Properties predicted by machine learning for possibly hypothetical materials (not first-principles results):

| crystal | space group | system | functional | remark | result |
|---|---|---|---|---|---|
| hexagonal Cu | P63/mmc, #194 | dilute solid solution of chromium | ML-r²SCAN | - | solution energy relative to the elemental solute 0.64 eV |
| rhombohedral LaY2Mg | R-3m, #166 | - | ML-r²SCAN | - | modulus of rigidity (G) 21.0 GPa |
| Ti3Ta on amorphous Al2O3 | - | - | ML-r²SCAN | a learned potential made the glass | W_sep (unrelaxed) 3.96 J/m2 |
| hexagonal NbP | P-6m2, #187 | (11-21)-oriented surface | ML-r²SCAN | - | surface formation energy 2.37 J/m2 |
| Sb(0001)–V2O5(001) interface | - | - | ML-r2SCAN+rVV10 | this method failed a lab check | W_sep 0.41 J/m2 |
| HfZr4C4 | Cm | (100) surface | ML-r²SCAN | - | work function 3.78 eV |
| MgSn(BO3)2 | R-3 | N on O's site | ML-r2SCAN with HSE06 band edges | further charges may be stable | transition level ε(0/-1) measured from the VBM 3.33 eV |
| tetragonal Ta11Mn4 | P42/mnm, #136 | - | ML-MS2 | - | estimated E_g 0.00 eV |
| hexagonal TlYS2 | P63/mmc, #194 | Y-on-S antisite defect (Y_S) | ML-r2SCAN+rVV10 with HSE06 band edges | further charges may be stable | transition level ε(+1/0) measured from the VBM 1.26 eV |
| rhombohedral Hf2Ni3Sn2 | R3m, #160 | - | ML-r²SCAN | - | plasma energy 2.38 eV |
| In0.625Al0.1875Ga0.1875P/InAs on Al0.9375Ga0.0625As(001) | - | - | ML-HSE06 + spin-orbit coupling | this method failed a lab check | CBM of InAs relative to In0.625Al0.1875Ga0.1875P -0.82 eV |
| orthorhombic Sm3Cu4Sn2Ge2 | Immm, #71 | - | ML-PBEsol | - | intrinsic resistivity at 300 K 20.8 μΩ·cm |
| largely disordered LaPd gate electrode on a-ZrO2, interfacial oxygen 4.5 nm⁻² | - | - | ML-r²SCAN | a learned potential made the glass; this method failed a lab check | eWF 3.48 eV |
| MgSn2O3 | Pnma | Sn vacancy, in the growth that favours it most | ML-r2SCAN with HSE06 band edges | further charges may be stable | defect formation energy E^f for a mid-gap Fermi level 0.75 eV |
| RuAl(110)–B2O3(01−11) interface | - | - | ML-r2SCAN+rVV10 | this method failed a lab check | W_sep 0.45 J/m2 |
| amorphous Mg56Al38Ga6 oxide | - | - | ML-r²SCAN | a learned potential made the glass | estimated E_g including tail states 3.53 eV |